Estimated by a model fitted to DFT

beta-Si3N4 (space group P63/m), Al substituting for Si and Br at a site normally held by N on neighbouring sites; ML-HSE06; binding energy (positive if they attract) (Al_Si(-1) + Br_N(0) → Al_Si–Br_N(-1)) 0.32 eV
monoclinic HfO2, Mn-on-Hf substitution and the N-on-O substitution on neighbouring sites; ML-predicted HSE06; binding energy of the -1 complex 0.52 eV
wurtzite GaN (space group P63mc), nearest-neighbor pair of a F_N substitution and carbon substituting for gallium; estimated HSE06; binding energy at E_F = the valence band's top 0.52 eV
zinc-blende SiGe, Hf atom occupying a Ge site next to interstitial O, an ordered alloy; estimated HSE06; binding energy (positive if they attract) (Fermi level at mid-gap) 0.6 eV